Estimates for ideal, clean interfaces

surrogate r2SCAN+rVV10 predicts that trigonal SiTe₂(01-11)/fcc Cu(100) has a work of separation W_sep of 1.7 J/m^2.